Q: What does ML-RPBE give for the (0 0 1) ScPtAu₂ surface (space group I4/mmm, tetragonal)?
A: The adsorption energy of CO by RPBE is -0.7 eV.